Estimated by a model fitted to DFT

fcc Au(110) on top of cubic LaZn(100)
functional: ML-r2SCAN+rVV10
work of separation: 3.4 J/m²

trigonal TiS2(0001) on top of trigonal SnSe2(0001)
functional: ML-r2SCAN+rVV10
work of separation: 0.3 J/m²

monoclinic CuAl(001) on top of cubic RbAu(110)
functional: ML-r2SCAN+rVV10
remark: this method failed a lab check: work of separation
work of separation: 1.4 J/m²

orthorhombic Cr3C2(001) on top of L12 CuAu3(110)
functional: ML-r2SCAN+rVV10
work of separation: 3.2 J/m²

cubic Pd13Te3(100) on top of cubic ZrN(100)
functional: ML-r2SCAN+rVV10
work of separation: 2.9 J/m²

tetragonal Nb5Se4(100) on top of cubic Nb3Al2C(100)
functional: ML-r2SCAN+rVV10
work of separation: 1.4 J/m²

pyrite-type PdSb2(111) on top of hexagonal NbAu2(10-10)
functional: ML-r2SCAN+rVV10
work of separation: 3.2 J/m²

tetragonal Mo5Ge3(110) on top of cubic Mg2Sn(110)
functional: ML-r2SCAN+rVV10
remark: this method failed a lab check: work of separation
work of separation: 2 J/m²